Learned estimates of DFT results for known or invented materials:

- Ba3Al2Bi4 (C2/c): ML-r²SCAN+rVV10 ρ_calc 6.45 g/cc